Q: What does ML-DFT-HSE06 give for triclinic LiScCr5SbSe4O20 in P-1?
A: The predicted band gap is 3.16 eV.

Q: What does ML-DD-RSH-CAM give for Cl on O's site in YScO2(O2) in Cm (remark: further charges may be stable)?
A: The trap level E_t − E_v (0/-) is 3.59 eV.

Q: What does an ML model of the study of adsorption in HSE06 (starting from r2SCAN+rVV10's structures) give for the (110) surface of Mo2S5 in I-4?
A: The HSE06 adsorption energy of H is 0.09 eV.

Task: estimate the ML-r2SCAN+rVV10 result for orthorhombic C7H18N2 in Cmc21.
Answer: average electron effective mass 1.54 mₑ

Task: estimate the ML-DFT-r2SCAN result for hexagonal IrAlO3 in P63/m.
Answer: κ_L (avg., isotopically pure, 300 K, r2SCAN-BTE) 53 W/m·K

Q: What does ML-r2SCAN+rVV10 give for I4/mmm TaNi2(110) on F-43m BeSe(110) (remark: this method failed a lab check)?
A: The work of separation is 1.62 J/m2.

Q: What does ML-r2SCAN+rVV10 give for the monoclinic Ni3Sn4 (100)/stannite Cu2CdSnTe4 (001) interface (remark: this method failed a lab check)?
A: The work of separation is 1.55 J/m2.

Task: estimate the ML model of the study of adsorption in HSE06+D4 (starting from r2SCAN's structures) result for the (010) facet of monoclinic Ca2ZrNbO6 in P21/c.
Answer: ΔE_H* (HSE06+D4) -0.62 eV